Machine-learning estimates for known or invented materials:

[ML-r2SCAN shifted to the HSE06 gap] LaSiF7 [P21, monoclinic]: static electronic birefringence = 0.0123
[ML-r2SCAN shifted to the HSE06 gap] K6CaO4 [P63mc, hexagonal]: static electronic birefringence = 0.0069
[ML-r2SCAN shifted to the HSE06 gap + SOC] K2HgCl4 [Cmmm, orthorhombic]: static electronic birefringence = 0.041
[ML-r2SCAN+rVV10 shifted to the HSE06 gap] KAgZrSe3 [Cmcm]: static electronic birefringence = 0.47
[ML-r2SCAN shifted to the HSE06 gap + SOC] ordered K0.5Cs0.5CuBr2 [I222, orthorhombic]: static electronic birefringence = 0.044
[ML-r2SCAN+rVV10 shifted to the HSE06 gap] CaAsSe2S2 [P-1]: static electronic birefringence = 0.35
[ML-r2SCAN+U shifted to the HSE06 gap] K2NpCl5 [Pnma, orthorhombic]: static electronic birefringence = 0.0175
[ML-r2SCAN shifted to the HSE06 gap + SOC] CsNa2AcBi2 [P-1]: static electronic birefringence = 0.209
[ML-r2SCAN shifted to the HSE06 gap] NaNbO3 [Pbcm, orthorhombic]: static electronic birefringence = 0.055
[ML-r2SCAN shifted to the HSE06 gap] C24H16Cu4N30 [P-1, triclinic]: static electronic birefringence = 0.41
[ML-r2SCAN+rVV10 shifted to the HSE06 gap] CsCa4Sb3 [P4/mmm, tetragonal]: static electronic birefringence = 0.0251
[ML-r2SCAN+rVV10 shifted to the HSE06 gap] Bi14H12FN5O2 [P-1, triclinic]: static electronic birefringence = 0.40